{"compound": "tetragonal Zn3P2(001) covered by monoclinic As2Se3(010)", "method": "ML-r2SCAN+rVV10 with HSE06 band edges", "conduction offset (film less substrate) [eV]": -0.41}
{"compound": "Fm-3m CaF2(111) on I41/a SrWO4(112)", "method": "ML-r2SCAN+rVV10 with HSE06 band edges", "conduction offset (film less substrate) [eV]": 1.88}
{"compound": "cubic SiGe(110) covered by tetragonal PtS(100)", "method": "ML-r2SCAN+rVV10 with HSE06 band edges", "conduction offset (film less substrate) [eV]": 0.05}
{"compound": "trigonal Ge2Sb2Te5(0001) covered by monoclinic CaGa4O7(20-1), fit 2", "method": "ML-r2SCAN+rVV10 with HSE06 band edges", "conduction offset (film less substrate) [eV]": 1.73}
{"compound": "trigonal SiO2(01-11) covered by tetragonal ZnGa2Te4(100)", "method": "ML-r2SCAN+rVV10 with HSE06 band edges", "conduction offset (film less substrate) [eV]": -2.52}
{"compound": "hexagonal LiO(10-10) covered by trigonal MgI2(0001)", "method": "ML-r2SCAN+rVV10 with HSE06 band edges", "conduction offset (film less substrate) [eV]": -1.96}
{"compound": "cubic BaSnO3(110) covered by cubic Si(110), fit 4", "method": "ML-r2SCAN+rVV10 with HSE06 band edges", "conduction offset (film less substrate) [eV]": 1.35}
{"compound": "monoclinic BiO2(111) covered by tetragonal Cu2ZnSnSe4(100)", "method": "ML-r2SCAN+rVV10 with HSE06 band edges", "conduction offset (film less substrate) [eV]": 0.16}
{"compound": "cubic PbSe(110) covered by monoclinic TaON(100)", "method": "ML-r2SCAN+rVV10 with HSE06 band edges", "conduction offset (film less substrate) [eV]": 0.37}
{"compound": "cubic Na2Se(111) covered by cubic ZrO2(111)", "method": "ML-r2SCAN+rVV10 with HSE06 band edges", "conduction offset (film less substrate) [eV]": -0.74}
{"compound": "monoclinic BiO2(111) covered by monoclinic InTaO4(010)", "method": "ML-r2SCAN+rVV10 with HSE06 band edges", "conduction offset (film less substrate) [eV]": 2.98}
{"compound": "trigonal HfS2(0001) covered by monoclinic Cu2SiS3(010)", "method": "ML-r2SCAN+rVV10 with HSE06 band edges", "conduction offset (film less substrate) [eV]": 1.46}
{"compound": "hexagonal MoTe2(0001) covered by cubic CaO(100)", "method": "ML-r2SCAN+rVV10 with HSE06 band edges", "conduction offset (film less substrate) [eV]": 3.72}
{"compound": "cubic Xe(111) covered by orthorhombic PdSe2(001)", "method": "ML-r2SCAN+rVV10 with HSE06 band edges", "conduction offset (film less substrate) [eV]": -3.28}
{"compound": "cubic LaAlO3(110) covered by tetragonal CaWO4(001), fit 3", "method": "ML-r2SCAN+rVV10 with HSE06 band edges", "conduction offset (film less substrate) [eV]": -0.47}
{"compound": "hexagonal MoTe2(0001) covered by orthorhombic PbO(100)", "method": "ML-r2SCAN+rVV10 with HSE06 band edges", "conduction offset (film less substrate) [eV]": 1.18}